ML-r²SCAN+rVV10 gives trigonal Ac3Pd4Sc3Te14 (P3m1, #156) a net spin moment of 0.000 μB/atom.